Properties predicted by machine learning (not calculations):

Formula & Space group & Case & Functional & Remark & Result \\
\hline
TeAt & C2/m & (110) surface, from the bulk band edges & ML-HSE06 hybrid DFT & - & ionization energy 5.64 eV \\
amorphous Ge40Al29Ga16In15 oxide & - & - & ML-r²SCAN+rVV10 & a learned potential made the glass & formation energy per atom -2.16 eV atom⁻¹ \\